Values estimated by a neural network for possibly hypothetical materials (not calculations):

Q: What does ML-r2SCAN+rVV10 give for the (106) surface plane of tetragonal Hg2GaBi (space group I-42d)?
A: The work function is 4.22 eV.

Task: estimate the ML-r2SCAN+rVV10 with HSE06 band edges result for monolayer HfSe2 in contact with Mo(110) (remark: this method failed a lab check).
Answer: Schottky barrier height for electrons 0.22 eV